Properties predicted by machine learning for real and hypothetical materials

ML-r²SCAN+rVV10 with HSE06 band edges predicts that the CaWO4(112) (I4_1/a)/BiVO4(010) (C2/c) interface has a conduction offset (film less substrate) of 1.60 eV.

ML-r²SCAN+rVV10 with HSE06 band edges gives the InGaO3(0001) (P6_3/mmc)/KErTe2(0001) (R-3m) interface, lattice match 2 (remark: 4f levels left out) a conduction offset (film less substrate) of -2.49 eV.